A fitted model's guesses for materials that may not exist (not first-principles results):

compound & space group & system & theory & remark & result \\
\hline
Ta₃N₅(001)/NiPS₃(001) interface & - & - & ML-r2SCAN+rVV10 with HSE06 band edges & - & valence band offset ΔE_v (positive if lower in NiPS₃) 1.68 eV \\
Si0.5625Ge0.4375/Si0.875Ge0.125 on Ge(001) & - & - & ML-HSE06 with spin–orbit coupling & this method failed a lab check & valence band offset ΔE_v (positive if lower in Si₀.₈₇₅Ge₀.₁₂₅) 0.14 eV \\
AuGe₃O₂Zn₄ & P4̄m2, tetragonal & - & ML-r2SCAN & - & bare plasma frequency ω_pl 4.61 eV \\
TiGa₃/GaN(0001̄) & - & - & ML-r2SCAN with HSE06 band edges & this method failed a lab check & Schottky barrier to the conduction band 0.46 eV \\
CaSnTe₂ & P4/nmm, tetragonal & Hᵢ center & an ML model of the study of a defect (r2SCAN, against HSE06's band edges) & further charges may be stable & formation energy of the defect with the Fermi level at mid-gap, under growth conditions that favour it 1.74 eV \\
Ru(0001)/RbLaO₂(0001) & - & - & ML-r2SCAN+rVV10 & this method failed a lab check & ideal work of separation 0.47 J/m² \\
GeAs4S7 & P-3m1 & - & ML-HSE06 & - & electronic part of the relative permittivity (ε_el) 19.0 \\
GaS₄TlZn & P2₁, monoclinic & - & ML-r2SCAN & - & heat of formation -0.65 eV per atom \\
interface of GaP₀.₅₆₂₅Sb₀.₄₃₇₅ with Si₀.₁₂₅Ge₀.₈₇₅ (substrate: GaAs(001)) & - & - & ML-HSE06 with spin–orbit coupling & this method failed a lab check & valence band offset ΔE_v (positive if lower in Si₀.₁₂₅Ge₀.₈₇₅) -0.16 eV \\
TlGaSe2 & I4/mcm & (110) surface & ML-r2SCAN+rVV10 & - & E_surf 0.30 J/m² \\
bilayer Bi2AsS2 & - & - & ML-r2SCAN+rVV10 & this method failed a lab check & W_sep 0.365 J/m² \\
amorphous ZrO₂–crystalline WTa interface & - & - & ML-r2SCAN & a learned potential made the glass; this method failed a lab check & effective work function 3.78 eV \\
GePd₃ & Fm3̄m, cubic & - & ML-PBEsol & - & intrinsic resistivity at 300 K 15.0 uOhm cm \\
As₄BaMg₅ & P3̄m1, trigonal & As_Ba center & ML-r2SCAN+rVV10 with HSE06 band edges & further charges may be stable & (+/0) donor level above the valence band 0.53 eV \\
Te3(AsO4)2 & P21/c & - & ML-HSE06 & - & electronic part of the relative permittivity (ε_el) 3.96 \\
Ca₄Mg₂O₁₅W₃ & C2/c, monoclinic & temperature: 300 & ML-r2SCAN & - & average lattice thermal conductivity κ_L at 300 K without isotope scattering (Boltzmann transport equation, r2SCAN) 2.75 W/(m·K) \\
amorphous BZnWHfOx (B:Zn:W:Hf = 50:21:18:11) & - & - & ML-r2SCAN with HSE06's shift & a learned potential made the glass; this method failed a lab check & predicted E_g (Tauc) 4.54 eV \\
Si0.125Ge0.875/AlAs0.25P0.75 on GaAs(001) & - & - & ML-HSE06 with spin–orbit coupling & this method failed a lab check & valence band offset ΔE_v (positive if lower in AlAs₀.₂₅P₀.₇₅) 1.37 eV \\
C₉H₂₁AuF₅P & Cc, monoclinic & - & ML-r2SCAN+rVV10 & - & electron effective mass 2.35 mₑ \\
interface of In₀.₅Al₀.₃₇₅Ga₀.₁₂₅As with ZnS₀.₃₇₅Te₀.₆₂₅ (substrate: ZnS₀.₁₂₅Se₀.₈₇₅(001)) & - & - & ML-HSE06 with spin–orbit coupling & this method failed a lab check & valence band offset ΔE_v (positive if lower in ZnS₀.₃₇₅Te₀.₆₂₅) 0.10 eV \\
Ag₇CuNdSc₇Se₁₆ & R3̄m, rhombohedral & - & ML-r2SCAN & - & electron effective mass 1.03 mₑ \\
WSi2 on O-terminated diamond(001) & - & - & ML-r2SCAN with HSE06 band edges & this method failed a lab check & Schottky barrier to the conduction band 3.20 eV \\
Mn dissolved in Al at 800 K & - & - & ML-r2SCAN & - & ΔG_seg at grain boundaries -0.09 eV \\
two-layer Pd₅AlI₂ slab & - & - & ML-r2SCAN+rVV10 & this method failed a lab check & W_sep 0.385 J/m² \\
amorphous In43Sn37Si20 oxide & - & - & ML-r2SCAN+rVV10 & a learned potential made the glass & mass density (ρ) 5.89 g/cm^3 \\
interface of In₀.₃₇₅Ga₀.₆₂₅As₀.₇₅P₀.₂₅ with In₀.₆₈₇₅Al₀.₃₁₂₅P (substrate: In₀.₁₂₅Al₀.₈₇₅As(110)) & - & - & ML-HSE06 with spin–orbit coupling & this method failed a lab check & conduction band offset ΔE_c (positive if lower in In₀.₃₇₅Ga₀.₆₂₅As₀.₇₅P₀.₂₅) 0.48 eV \\
amorphous Sr50Te43Zr7 oxide & - & - & ML-r2SCAN+rVV10 & a learned potential made the glass & modulus of elasticity in tension 43.3 GPa \\
FeIr₂Mn₂Zn & Cm, monoclinic & - & ML-r2SCAN & - & predicted E_gap 0.00 eV \\
Si₃Ge channel with an amorphous P₀.₈Y₀.₂O₂.₃ dielectric & - & - & ML-r2SCAN with hybrid band edges & a learned potential made the glass; this method failed a lab check & conduction-edge offset (P₀.₈Y₀.₂O₂.₃ minus Si₃Ge) 3.93 eV \\
Sm/AlGaAs₂(001) & - & - & ML-r2SCAN & - & specific interfacial energy -3.07 J/m² \\
ordered InTe₀.₅Se₂.₅ & P2₁2₁2, orthorhombic & (0 1 0) surface plane & an ML model of the study of adsorption in HSE06+D4 (starting from r2SCAN's structures) & - & CO adsorption energy (HSE06+D4) -0.31 eV \\
amorphous Ge–Si–Se (10 at.% Ge, 25 at.% Si and 65 at.% Se) & - & - & an ML model of a learned potential & - & mass density (ρ) 3.26 g/cm^3 \\